Estimates, from a fitted model

For each compound: ML-estimated E_g [electron-volts]; ML-estimated Young's modulus [GPa]; ML-estimated thermal conductivity κ [W/(cm K)]
Cs2AgBiBr5.99Cl0.01: 2.14, 23.2, 0.0035
Ge0.15Na2S6Sn0.85Ga2: 2.84, 32.2, 0.013
Hf0.04AgBiTe0.4Se1.2S0.36: 0.47, 44.1, 0.0029
PbK2Br6: 2.24, 15.1, 0.0048
BeSb2 (space group I4122, #98): 0.65, 87, 0.11
Te2AsBrO7 (space group Cmcm, #63): 3.21, 61, 0.022
ZnY2Se4: 1.81, 64, 0.021
TiInAg3Se3S2: 1.36, 38.2, 0.0040
Ga2Se0.03S2.97: 2.98, 64, 0.025
Si(Mg2Te3)2: 2.05, 38.5, 0.014
Eu(SbN2)2: 1.33, 96, 0.046
K0.95Cs0.05TaWO6: 3.60, 137, 0.021
ordered ZnGe0.5Si0.5P2 (space group I-4, #82): 2.02, 135, 0.21
Cs2SnI3.43Br2.57: 1.59, 13.8, 0.0041
Ta2SrCa3O9 (space group P-1, #2): 4.67, 168, 0.022
Rb0.75K0.25AsF6: 7.57, 15.1, 0.016
Bi0.45Dy0.55VO4 (space group I41/amd, #141): 2.72, 113, 0.029
InBiBaS4: 1.84, 53, 0.0064
Pb6MoBiClO10: 2.78, 48.6, 0.0078
SnS1.15Se0.85 (space group P-3m1, #164): 1.68, 49.6, 0.041
K2SbCuO3: 2.25, 36.2, 0.011
TaCuAu2Te4: 1.20, 43.2, 0.015
RuS1.3O0.7: 1.43, 301, 0.11
K1.85Rb0.15S5: 2.43, 20.9, 0.012
ordered Mg0.2Zn0.8Te: 2.42, 53, 0.041
Sr8.007Ge2.043Bi7.949Se23.5S0.5: 0.74, 51, 0.0046
SrLiB5O9: 6.25, 87, 0.025
K2.94Rb0.06SmAs2S8: 2.24, 24.3, 0.009
La1.32Bi0.68S3: 1.37, 79, 0.009
Na5CsTe3: 2.53, 23.8, 0.012
Dy0.29Lu0.71VO4: 3.64, 142, 0.063
Bi3Nb0.05Sb0.95O7: 2.90, 105, 0.012